Estimated by a model fitted to DFT

Within surrogate r²SCAN+rVV10, TiAl(101) bonded to rock salt-type LiF(110) (remark: this method failed a lab check: a work of adhesion's change between two substrates) is found to have a work of separation of 0.72 J/m².

Within surrogate r²SCAN+rVV10, an Au(111) (Fm-3m)/IrSi(101) (Pnma) stack is found to have a work of separation of 2.26 J/m².

Within surrogate r²SCAN+rVV10, a Si(100) (Fd-3m)/Rb2HgO2(001) (I4/mmm) stack is found to have a work of separation of 0.29 J/m².

an YPd3(100) (Pm-3m)/SrTl(110) (Pm-3m) stack was studied in surrogate r²SCAN+rVV10, where its work of separation equals 2.6 J/m².

Within surrogate r²SCAN+rVV10, a Hf(10-10) (P63/mmc)/RbN3(101) (I4/mcm) stack (remark: this method failed a lab check: work of separation) is found to have a work of separation of 1.72 J/m².

Within surrogate r²SCAN+rVV10, a NbAu2(10-11) (P6/mmm)/CaCl2(100) (Pnnm) stack (remark: this method failed a lab check: work of separation) is found to have a work of separation of 0.78 J/m².

Within surrogate r²SCAN+rVV10, a NbP(001) (I41md)/Al(111) (Fm-3m) stack is found to have a work of separation of 3.75 J/m².

Within surrogate r²SCAN+rVV10, a CuI(100) (F-43m)/FeSe2(101) (Pnnm) stack is found to have a work of separation of 0.54 J/m².

a ThO2(111) (Fm-3m)/AlP(111)A (F-43m) stack was studied in surrogate r²SCAN+rVV10, where its work of separation equals 1.63 J/m².

P63/mmc La(0001) on P63/mcm Hf5Si3(0001) was studied in surrogate r²SCAN+rVV10, where its work of separation equals 2.65 J/m².

Os(0001) bonded to monoclinic tungsten trioxide-type WO3(010) was studied in surrogate r²SCAN+rVV10 (remark: this method failed a lab check: a work of adhesion's change between two substrates), where its work of separation equals 0.87 J/m².

Within surrogate r²SCAN+rVV10, a LiI(100) (Fm-3m)/OsSb2(101) (Pnnm) stack is found to have a work of separation of 0.45 J/m².

Ag(111) bonded to monoclinic tungsten trioxide-type WO3(001) was studied in surrogate r²SCAN+rVV10 (remark: this method failed a lab check: a work of adhesion's change between two substrates), where its work of separation equals 0.66 J/m².

Within surrogate r²SCAN+rVV10, a Ti3SiC2(0001) (P63/mmc)/Co2MnSi(111) (Fm-3m) stack is found to have a work of separation of 5.03 J/m².

Within surrogate r²SCAN+rVV10, a PtIn2(110) (Fm-3m)/Cu2CdGeTe4(001) (I-42m) stack (remark: this method failed a lab check: work of separation) is found to have a work of separation of 0.97 J/m².

Within surrogate r²SCAN+rVV10, I4/mcm Ta2B(101) on Fm-3m Pd(111) is found to have a work of separation of 5.03 J/m².

Within surrogate r²SCAN+rVV10, a WN(10-10) (P-6m2)/AlTi4N3(0001) (P63/mmc) stack is found to have a work of separation of 4.95 J/m².

a LuPd(110) (Pm-3m)/Nb2C(100) (Pnma) stack was studied in surrogate r²SCAN+rVV10, where its work of separation equals 2.98 J/m².

Within surrogate r²SCAN+rVV10, a Na(110) (Im-3m)/HoTe(100) (Fm-3m) stack is found to have a work of separation of 0.59 J/m².

Within surrogate r²SCAN+rVV10, P6/mmm MgB2(0001) on I41/a CaWO4(101) (remark: this method failed a lab check: work of separation) is found to have a work of separation of 0.83 J/m².

an Ag(111) (Fm-3m)/Co2MnAl(100) (Fm-3m) stack was studied in surrogate r²SCAN+rVV10, where its work of separation equals 2.77 J/m².

Within surrogate r²SCAN+rVV10, a ScPt(111) (Pm-3m)/MgRh2O4(111) (Fd-3m) stack (remark: this method failed a lab check: work of separation) is found to have a work of separation of 4.16 J/m².

Within surrogate r²SCAN+rVV10, a TbZn(100) (Pm-3m)/TiSi(110) (Pnma) stack is found to have a work of separation of 3.01 J/m².

Within surrogate r²SCAN+rVV10, Fm-3m Al(110) on Fm-3m Pt(100) is found to have a work of separation of 4.8 J/m².